# Learned estimates of DFT results for materials that may not exist

Crystal & Symmetry & Theory & Total magnetic moment per atom [μB/atom] \\
\hline
Cs$_{2}$ReN$_{3}$ & Cc & ML-DFT-r2SCAN & 0.00 \\
Hf$_{2}$BPb & P6$_{3}$/mmc & ML-r2SCAN+rVV10 & 0.00 \\